Approximate values from a learned model (not simulated directly)

La₂PN (P2/c, No. 13) was studied in ML-r2SCAN meta-GGA, where its estimated least direct gap slope with log volume equals 2.98 eV.